crystal; symmetry; system; functional; remark; ionization potential [eV]
Mg2ScAlO5 (magnesium scandium aluminum oxide); R3m, #160; (01-12) surface plane; ML-r2SCAN meta-GGA; -; 5.65
BaMgPt2S6; Pmmm; (100) surface; ML-r2SCAN meta-GGA; -; 4.66
MgGa3SiP5; C2221; (510) surface; ML-r2SCAN+rVV10; -; 5.59
Ca3Y2Sb4 (calcium yttrium antimonide); Pna21, #33; (100) surface plane; ML-r2SCAN meta-GGA; -; 3.86
FrFeF6 (francium iron fluoride); R-3m, #166; (0001) surface plane; ML-r2SCAN+U; -; 8.95
B6H14N4 (100); C2/c, #15; -; ML-r2SCAN+rVV10; -; 6.19
C18H16O5 (210); P-1, #2; -; ML-r2SCAN meta-GGA; -; 5.60
AlHTe (100); Pbca, #61; -; ML-r2SCAN+rVV10; -; 5.75
Mg2Ga3Ge2Sb3P4 (0001); R-3m, #166; -; ML-r2SCAN+rVV10; -; 4.50
AcFeO3 (actinium iron oxide); R-3c, #167; (10-14) surface plane; ML-r2SCAN+U; -; 5.60
Sc2GeS5 (010); Imm2, #44; -; ML-r2SCAN meta-GGA; -; 6.75
BiPO4 (100); I41/amd, #141; -; ML-r2SCAN meta-GGA; -; 7.55
KZrFeCuAuSe5 (101); P21/c, #14; -; ML-r2SCAN+rVV10; -; 4.63
GdCrOS2; Pnma; (001) surface; ML-r2SCAN meta-GGA; -; 5.27
K3LiSi4 (potassium lithium silicide); Pnma, #62; (011) surface plane; ML-r2SCAN+rVV10; -; 2.63
LiNi2O4 (lithium nickel oxide); P4332, #212; (110) surface plane; ML-r2SCAN meta-GGA; -; 5.63
CsNd2CuS4; Cmcm; (130) surface; ML-r2SCAN meta-GGA; 4f levels left out; 4.10
AgSeF5 (101); Cc, #9; -; ML-r2SCAN meta-GGA; -; 7.37
CaSe; Fm-3m; (111) surface; ML-r2SCAN+rVV10; -; 4.49
CaMnI4; Cmmm; (131) surface; ML-r2SCAN meta-GGA; -; 6.19
CdGa2Se3 (cadmium gallium selenide); C2/m, #12; (001) surface plane; ML-r2SCAN+rVV10; -; 5.67
Cs2GeSb4 (101); Pnma, #62; -; ML-r2SCAN meta-GGA; -; 3.23
Ge2SiO6 (211); P42/mnm, #136; -; ML-r2SCAN meta-GGA; -; 8.07
spinel Ti3N4 (100); -; -; ML-r2SCAN meta-GGA; -; 5.26
Zn3In2Se6 (zinc indium selenide); C2, #5; (210) surface plane; ML-r2SCAN meta-GGA; -; 5.93
MgHg3S4 (magnesium mercury sulfide); P-43m, #215; (310) surface plane; ML-r2SCAN meta-GGA; -; 6.00
Sb4(O2)F10 (010); P-1, #2; -; ML-r2SCAN+rVV10; -; 7.47
Na15Mn4GeO16 (021); Cmcm, #63; -; ML-r2SCAN meta-GGA; -; 2.37
Tl2Te3 (thallium telluride); Cc, #9; (110) surface plane; ML-r2SCAN+rVV10; -; 4.61
LuZn3P3 (lutetium zinc phosphide); P63/mmc, #194; (10-12) surface plane; ML-r2SCAN+rVV10; -; 4.55
Ca4Mn6Ge5Te10F10 (112); P-4m2, #115; -; ML-r2SCAN meta-GGA; -; 4.53
Co3(SO4)F4; Pmma; (021) surface; ML-r2SCAN meta-GGA; -; 5.95